Rough figures, taken from calculations and perturbed at random.

Property: segregation energy E_seg from the Si0.5Ge0.5 interior; system: a substitutional Be impurity (Ge or Si site) at the Si0.5Ge0.5-on-Si(001) interface (incorporated dose: 0.84x10^14 at/cm2) (remark: the alloy is an ordered stand-in); approximate r2SCAN value: 0.1 eV.
The approximate HSE06 value of the segregation energy E_seg from the Si0.5Ge0.5 interior for a substitutional Al impurity (Ge or Si site) at the Si0.5Ge0.5-on-Si(110) interface (incorporated dose: 1.19x10^14 at/cm2) (remark: the alloy is an ordered stand-in) is about 0.05 eV.
Turning to Be in place of Ge or Si at the interface of Ge on Si(110) (1.59×10¹⁴ per cm²), the approximate r2SCAN segregation energy from bulk Ge amounts to about 0.16 eV.
Evaluating the segregation energy from bulk Si for the Ge/Si(001) heterojunction with Se on an interfacial Ge or Si site (incorporated dose: 1.69x10^14 at/cm2) with approximate r2SCAN gives 0.05 eV.
Next is scandium sitting on aluminum or gallium sites where the AlN layer meets the underlying GaN(0001) (incorporated dose: 2.85x10^14 at/cm2), where approximate r2SCAN puts the segregation energy E_seg from the AlN interior at about 0.08 eV.
The segregation energy from bulk Si obtained with approximate r2SCAN for GaP on Si(001) with Pb incorporated on Si sites at the interface (incorporated dose: 1.69x10^14 at/cm2) is -0.08 eV.
Within the approximate HSE06 approximation, the segregation energy E_seg from the InP interior for zinc sitting on gallium or indium sites where the In0.5Ga0.5As layer meets the underlying InP(001) (incorporated dose: 1.43x10^14 at/cm2) takes the value -0.2 eV.
